Estimates for ideal, clean interfaces

compound  method  remark  work of separation [J/m²]
rhombohedral Ni3C(01-12)/monoclinic Pd5B2(100) interface  estimated r2SCAN+rVV10  -  3.69
cubic V3Si(100)/tetragonal Mo2N(001) interface  estimated r2SCAN+rVV10  -  3.92
cubic NbO(100)/cubic Laves phase YRh2(100) interface  estimated r2SCAN+rVV10  -  3.53
Li(110) on SiC(10−10) (4H structure)  estimated r2SCAN+rVV10  this method failed its lab check  2.88
body-centered cubic Na(110)/orthorhombic Ba2ZnAs2(010) interface  estimated r2SCAN+rVV10  this method failed a lab check: work of separation  0.35
Zn(0001) on BaO-terminated BaTiO3(001) (cubic perovskite type)  estimated r2SCAN+rVV10  this method failed a lab check: a work of adhesion's change between two substrates  0.58
rhombohedral Sb(01-15)/α-Al(111) interface  estimated r2SCAN+rVV10  -  0.79
β-Co(100)/cubic CdTe(100) interface  estimated r2SCAN+rVV10  this method failed a lab check: work of separation  1.71
cubic Laves phase LuIr2(111)/MAX-phase Ti2GaN(10-11) interface  estimated r2SCAN+rVV10  -  3.98
cubic HfRu(110)/rhombohedral GaBO3(10-11) interface  estimated r2SCAN+rVV10  this method failed a lab check: work of separation  2.51
monoclinic Ta2Te3(20-1)/hexagonal AuSn(10-11) interface  estimated r2SCAN+rVV10  -  0.65
C2/c Ta6S(10-1) on I4/mcm CoSn2(101)  estimated r2SCAN+rVV10  -  2.77
P6/mmm YB2(11-20) on Im-3m Fe(110)  estimated r2SCAN+rVV10  -  3.4
body-centered cubic Mo(100)/hexagonal Ta5N6(0001) interface  estimated r2SCAN+rVV10  -  2.79
bcc Cr(100)/cubic ZrRh3(111) interface  estimated r2SCAN+rVV10  -  3.87
face-centered cubic Pt(111)/rhombohedral TlBiS2(10-11) interface  estimated r2SCAN+rVV10  this method failed a lab check: work of separation  1.5